formula & symmetry & functional & conduction-band effective mass [mₑ] \\
\hline
Fe6CdMn4Li2P4O24 & C2/c, #15 & ML-r2SCAN+U & 0.89 \\
Y2Lu4B2O11 & P2/m & ML-HSE06 with spin-orbit coupling where it matters, over all directions & 1.03 \\
H6C5N3 & P-4m2, #115 & ML-r2SCAN+rVV10 & 3.0 \\
potassium technetium chloride (KTcCl3) & C2/c, #15 & ML-r2SCAN+rVV10 & 16.8 \\
PbTiO4 & Cmm2 & ML-r2SCAN+rVV10 & 0.51 \\
C12H12Cl2CdN4O6 & Fdd2, #43 & ML-r2SCAN+rVV10 & 11.5 \\
Cs4OBr2 & I4/mmm, #139 & ML-r2SCAN+rVV10 & 0.39 \\
TaOF & Ama2 & ML-r2SCAN+U & 1.32 \\
Na5InF8 & C2/m & ML-r2SCAN & 0.66 \\
Cu14H15F5O4 & P-1, #2 & ML-r2SCAN+rVV10 & 3.4 \\
Si6H3N3O9 & P21 & ML-r2SCAN+rVV10 & 0.53 \\
gold indium telluride (AuIn3Te5) & P1, #1 & ML-r2SCAN+rVV10 & 0.171 \\
Sn7H3Li2NO4 & C2/c & ML-r2SCAN+rVV10 & 0.56 \\
Al2Ca4GeO9 & Pccm, #49 & ML-r2SCAN & 0.49 \\
SnTl4Be2GeTe8 & C2/c, #15 & ML-r2SCAN+rVV10, without spin-orbit coupling, over all directions & 0.44 \\
Ba2TaO5H & P-1, #2 & ML-r2SCAN & 1.29 \\
cerium copper sulfide (CeCuS2) & P21/c, #14 & ML-r2SCAN & 3.7 \\
Cs3SF & Immm, #71 & ML-r2SCAN & 0.40 \\
AgCuGa2Se4 & I-4 & ML-r2SCAN & 0.087 \\
SnLa2O2Se3 & Pnma, #62 & ML-r2SCAN & 0.60 \\
InLaGeS4 & P21, #4 & ML-r2SCAN+rVV10 & 0.91 \\
Mg2CdF6 & Pnnm & ML-r2SCAN & 0.59 \\
magnesium zinc chromium oxide (Mg30ZnCrO32) & P4/mmm, #123 & ML-r2SCAN+U & 8.4 \\
mercury thorium oxide (Hg2ThO4) & I4/mmm, #139 & ML-r2SCAN, over all directions & 0.42 \\
PdRbIBr2 & I41/amd, #141 & ML-r2SCAN+rVV10 & 0.59 \\
Gd2Te3SeO8 & P1, #1 & ML-r2SCAN & 1.54 \\
BaSnGeO5 & C2/c & ML-r2SCAN & 0.34 \\
magnesium palladium fluoride (Mg2PdF15) & P1, #1 & ML-r2SCAN+U+rVV10 & 13.2 \\
Cs2TaOCl5 & I4mm & ML-r2SCAN+rVV10 & 2.09 \\
lithium lanthanum technetium nitride (Li2LaTcN4) & Pmn21, #31 & ML-r2SCAN & 2.22 \\
Ti2SrRaH4F16 & P-1, #2 & ML-r2SCAN+rVV10 & 44 \\
Cs2Mg3Br8 & C2/m & ML-r2SCAN+rVV10 & 0.36 \\